Estimates, from a fitted model

compound | ML-estimated Debye temperature θ_D [K]
CuAs2O6 504
Ti17S15 542
Bi2PdRh 178
Pd0.8Sc0.2 305
Si4Ir2O 366
Nd0.1Eu0.9Ir2 211
La0.99Gd0.01AlAsO0.85 312
Na4Sn5S12 234
Fd-3m Ce2Nd2O7 417
CeCo2Ge3Pd9 267
DyHoTeSeO 212
BaTl2GeS4 168
CoP0.8As2.2 446
CeCo2Si0.3P1.7 443
Ni2AuSi 266
NiNbTiVZr 302
Eu2In6Ir3Pd2 211
CaSi2(BS4)2 355
Hf3Cd2 237
TiF 423
LiSmEuO2F2 355
Hf2Zn5 296
CaRh2Si1.9Ge0.1 400
Ba2GaInS5 245
CaHgAsO4 299
SrCr2P2 345
Pr0.833Er0.147Sb0.81Te1.21 217
Tb4Ag7Bi6 161
TmSbS 251
TaAlPd2 207
Mo5P0.5B2.5 517
In2Re0.36W0.64 220